According to ML-r2SCAN meta-GGA, Sr2Ga3Sn in Fmmm has a resistivity–mean free path product (ρλ) of 49.6 ×10⁻¹⁶ Ω m².
According to ML-r2SCAN meta-GGA, Ca2Th6Ti4MoC17 in P3m1 has a resistivity–mean free path product (ρλ) of 38.6 ×10⁻¹⁶ Ω m².
According to ML-r2SCAN meta-GGA, NpPd2Ge2 in I4/mmm has a resistivity–mean free path product (ρλ) of 14.2 ×10⁻¹⁶ Ω m².
At the ML-r2SCAN+rVV10 level, Pb₃Sn in #194 shows a resistivity–mean free path product (ρλ) of 10.3 ×10⁻¹⁶ Ω m².